Within ML-r²SCAN+rVV10, Zr2Cu6TeBr12O3 in P21/c is found to have a transverse sound speed of 1.49 km/s.
Within ML-r2SCAN meta-GGA, Pt<sub>4</sub>NbZr<sub>4</sub>As<sub>4</sub> in I4/m is found to have a transverse sound speed of 2.32 km/s.
GaPtNb<sub>6</sub> in Pm-3 was studied in ML-r2SCAN meta-GGA, where its transverse sound speed equals 2.88 km/s.
Mg<sub>5</sub>In<sub>3</sub> in Pnma was studied in ML-r2SCAN meta-GGA, where its transverse sound speed equals 2.15 km/s.
PdZrAgZn in P4mm was studied in ML-r2SCAN meta-GGA, where its transverse sound speed equals 1.97 km/s.
AuCuLa<sub>2</sub> in Pmc2<sub>1</sub> was studied in ML-r2SCAN meta-GGA, where its transverse sound speed equals 1.39 km/s.
Ni<sub>2</sub>ZnMnMg<sub>4</sub>O<sub>8</sub> in P-1 was studied in ML-r²SCAN+U, where its transverse sound speed equals 4.62 km/s.
Within ML-r²SCAN+U, Ga<sub>5</sub>La<sub>2</sub>Sr<sub>4</sub>P<sub>3</sub>O<sub>10</sub> in P-1 is found to have a transverse sound speed of 2.96 km/s.
Within ML-r2SCAN meta-GGA, RhNi<sub>4</sub>Mn in C2/m is found to have a transverse sound speed of 3.12 km/s.
CaV<sub>2</sub>As<sub>2</sub>Pd<sub>5</sub>Au<sub>4</sub> in C2/m was studied in ML-r2SCAN meta-GGA, where its transverse sound speed equals 1.76 km/s.
Within ML-r2SCAN meta-GGA, Ca3Au2Ge4 in C2/m is found to have a transverse sound speed of 2.20 km/s.
Sr2Ni4CuAs3 in P-4m2 was studied in ML-r2SCAN meta-GGA, where its transverse sound speed equals 2.52 km/s.